Surrogate-model predictions

Calculations on a vacant Hf site beside N on the O site in monoclinic HfO2 with ML-HSE06 yield a complex binding energy, N_O(-1) + v_Hf(-1) → N_O–v_Hf(-2) of 2.39 eV.

With estimated HSE06, we obtain for silver at a silicon site paired with boron on the silicon site in 3C-SiC a binding energy (positive if they attract) (between neutral defects) of 1.01 eV.

Calculations on a complex of As on the Si site and Sr in place of one Si atom in α-quartz SiO2 with ML-predicted HSE06 yield a E_B (neutral) of 3.89 eV.

With estimated HSE06, we obtain for substitutional Ge on the Zr site as a nearest neighbour of Te on the O sublattice in monoclinic ZrO2 a complex binding energy with E_F at the conduction band's bottom of 0.86 eV.